Estimates, from a fitted model

For each compound: ML-estimated Debye temperature θ_D [K]; ML-estimated volume per atom [Å³]; ML-estimated incompressibility [gigapascals]
Ag2Ni3Tl3Li4Sb5 | 189 20.2 54
LuCo2P2C | 414 12.49 180
Ba2Gd0.06Y0.94Cu3O6.85 | 396 13.40 110
HoTe2 | 206 28.4 63
SnPd4Sc | 262 16.30 150
ScMnY (F-43m) | 257 23.0 59
Ta3Ti2GeIrW2 | 322 16.20 240
Ho10Ru2.4Hg1.6 | 196 25.7 68
Bi3Cd | 99.4 30.3 40
La2B3 | 413 16.43 90
Ag5Ba2O6 | 216 16.58 74
AuCuIn | 205 16.98 100
Cr3Sr2Sb2O2 | 270 18.83 65
Nb7Si | 328 17.47 180
LaFeSbO0.96F0.04 | 282 19.91 76
Al5Sr3 | 331 26.3 45
CeCu2.2Si0.4Bi1.6 | 198 22.1 73
Ti2Ni0.95Co0.05P2O10 | 574 11.46 100
EuCrSb3 | 193 25.8 53
Al20Co2Y | 488 16.54 90
Tm3.85In2.15Ni2 | 233 22.0 78
Zr3GeC2 | 560 15.05 180
SnNi3Ge | 336 13.73 150
Nb5Sn2Al0.98Zn0.02 | 342 18.27 160